Estimated by a model fitted to DFT

P63/mmc Ti2GaN(0001) grown on R-3m RbErS2(0001) by ML-predicted r²SCAN+rVV10 (remark: this method failed a lab check: work of separation) => W_sep 0.39 J/m²
Pm-3m HoMg(110) grown on Pm-3m VRh3(111) by ML-predicted r²SCAN+rVV10 => W_sep 3.66 J/m²
VB(111) covered by Pd(001) by ML-predicted r²SCAN+rVV10 (remark: this method has passed no lab check, and failed one on pairs that react) => W_sep 4.31 J/m²
Pm-3n W(110) grown on I4/mmm NbPd3(112) by ML-predicted r²SCAN+rVV10 => W_sep 4.63 J/m²
polar orthorhombic hafnia-structured ZrO2(110) covered by Ru(0001) by ML-predicted r²SCAN+rVV10 (remark: this method failed a lab check: a work of adhesion's change between two substrates) => W_sep 1.97 J/m²
P4/mmm Ba2Nb5O9(001) on P4/nmm PaAs2(001) by ML-predicted r²SCAN+rVV10 => W_sep 1.48 J/m²
Fm-3m SrO(100) grown on R-3m CuAlO2(01-12) by ML-predicted r²SCAN+rVV10 => W_sep 0.78 J/m²
P6/mmm YB2(10-11) grown on I4/mcm Fe2B(101) by ML-predicted r²SCAN+rVV10 => W_sep 2.89 J/m²
R-3m Sr2NBr(10-14) grown on I-42m Cu2CdGeTe4(110) by ML-predicted r²SCAN+rVV10 => W_sep 0.9 J/m²
P63/mmc La(0001) grown on Pnma Ca2Ge(001) by ML-predicted r²SCAN+rVV10 (remark: this method failed a lab check: work of separation) => W_sep 1.29 J/m²
R-3m B6O(01-12) grown on Pm-3m PbTiO3(110) by ML-predicted r²SCAN+rVV10 => W_sep 2.74 J/m²
LaGaO3(100) covered by CuAu(101) by ML-predicted r²SCAN+rVV10 (remark: this method failed a lab check: a work of adhesion's change between two substrates) => W_sep 1.01 J/m²
ZrN(110) covered by Be(0001) by ML-predicted r²SCAN+rVV10 (remark: this method has passed no lab check, and failed one on pairs that react) => W_sep 2.73 J/m²
Fm-3m TiC(100) on Cmcm BaZnOS(010) by ML-predicted r²SCAN+rVV10 (remark: this method failed a lab check: work of separation) => W_sep 0.43 J/m²
Fm-3m Co2MnSi(111) on P63/mcm Zr5Si3(0001) by ML-predicted r²SCAN+rVV10 => W_sep 4.1 J/m²
LiTaO3(11−20) covered by Y(0001) by ML-predicted r²SCAN+rVV10 (remark: this method failed a lab check: a work of adhesion's change between two substrates) => W_sep 2.36 J/m²